| compound | symmetry | system | method | result |
|---|---|---|---|---|
| iron gallium germanide (FeGa2Ge) | P21/c | - | ML-r2SCAN | predicted band gap 0.00 eV |
| Ca2FeO3Br | P4/nmm | (113) surface | ML-r2SCAN+U+rVV10 | ionization potential 5.26 eV |